| Formula | Theory | Ideal work of separation (unrelaxed) [J/m2] |
|---|---|---|
| CoSi$_2$(111)/ML HfS$_2$ | ML-r2SCAN+rVV10 | 0.4 |
| NiAl(110)/ML PtSe$_2$ | ML-r2SCAN+rVV10 | 1.1 |
| Sn(101)/ML WSSe (S side down) | ML-r2SCAN+rVV10 | 0.4 |
| RuAl(110)/ML InSe | ML-r2SCAN+rVV10 | 2.5 |
| monolayer HfSe2 on HfN(100) | ML-r2SCAN+rVV10 | 1.6 |
| monolayer PtS2 on Nb(110) | ML-r2SCAN+rVV10 | 5.1 |
| monolayer SnSe on Au(111) | ML-r2SCAN+rVV10 | 0.9 |
| 1T-TaSe$_2$/ML MoTe$_2$ | ML-r2SCAN+rVV10 | 0.3 |
| Pd(110)/ML ZrS$_2$ | ML-r2SCAN+rVV10 | 1.8 |
| Ag(100)/ML GaTe | ML-r2SCAN+rVV10 | 0.6 |
| CoSi$_2$(111)/ML WSSe (Se side down) | ML-r2SCAN+rVV10 | 0.4 |
| Cr(100)/ML GeSe | ML-r2SCAN+rVV10 | 5.2 |